Rough figures, taken from calculations and perturbed at random

When the C_O-F_O complex in α-quartz SiO2 is calculated with approximate HSE06 (remark: C_O–F_O(+1) has rearranged away from the named sites; C_O–F_O(0) has rearranged away from the named sites), the ε(+1/0) referenced to the valence band edge is 1.02 eV.
We ran approximate HSE06 on lutetium at a hafnium site next to nitrogen substituting for oxygen in monoclinic HfO2 (P21/c) and found that its binding energy for all-neutral constituents is 1.32 eV.
We ran approximate HSE06 on the Te_Si substitutional defect next to one B atom in place of a host Si atom in silicon and found that its +1/0 charge-state transition energy above the VBM is 0.89 eV.
We ran approximate HSE06 on a nearest-neighbor pair of an extra, interstitial N atom and S in place of one N atom in wurtzite AlN and found that its binding energy in the neutral charge state is 3.1 eV.